Machine-learning estimates, not calculations

c-Si, complex of Pd at a Si site and Pt at a Si site by estimated HSE06 => binding energy for all-neutral constituents 1.22 eV
α-quartz SiO2 (P3221), complex of the O vacancy and an extra H atom between lattice sites at nearest-neighbour separation by ML-HSE06 => pair binding energy (v_O(0) + H_i(-1) → v_O–H_i(-1)) 0.18 eV
rock-salt MgO, F_O-Ni_i pair by estimated HSE06 => binding energy (positive if they attract) (F_O(+1) + Ni_i(0) + 2 e⁻ → F_O–Ni_i(-1)) 0.74 eV
β-Si3N4, Ag on Si's site next to Na on Si's site by ML-predicted HSE06 => binding energy (positive if they attract) (Ag_Si(-1) + Na_Si(-2) → Ag_Si–Na_Si(-3)) 0.13 eV
h-BN (P63/mmc), nearest-neighbour pair of Al on the B sublattice and F substituting for N by ML-HSE06 => equilibrium binding energy at mid-gap 2.22 eV
HfZrO4 (Pc), Na on Hf's site next to Zn on Hf's site, an ordered alloy by ML-predicted HSE06 => binding energy (positive if they attract) (between neutral defects) 1.28 eV
crystalline InGaZnO4, with Ga and Zn ordered in rows, nearest-neighbor pair of a missing O atom and Br on the O site by estimated HSE06 => stabilization energy of the pair in Br_O(+1) + v_O(0) → Br_O–v_O(+1) 0.5 eV
hexagonal La2O3, single Ga atom replacing La and one Si atom in place of a host La atom on neighbouring sites by surrogate HSE06 => energy gain upon Ga_La(-2) + Si_La(-1) → Ga_La–Si_La(-3) 0.44 eV
Si2N2O (Cmc21), Al on Si's site next to Zr on Si's site by surrogate HSE06 => complex binding energy, Al_Si(+1) + Zr_Si(0) → Al_Si–Zr_Si(+1) 0.3 eV
corundum (Al2O3), complex of a La_Al substitution and a manganese interstitial by estimated HSE06 => binding energy (positive if they attract) (La_Al(0) + Mn_i(-1) → La_Al–Mn_i(-1)) 0.48 eV
zinc-blende InP (F-43m), complex of Zr occupying one In site and the H_i defect at nearest-neighbour separation by ML-estimated HSE06 => binding energy (positive if they attract) (Zr_In(+1) + H_i(-1) → Zr_In–H_i(0)) 0.79 eV
beta-Ga2O3 (C2/m), interstitial Co atom immediately neighbouring the Na_Ga substitutional defect by ML-HSE06 => energy lowering upon pairing, Na_Ga(-2) + Co_i(+1) → Na_Ga–Co_i(-1) 1.29 eV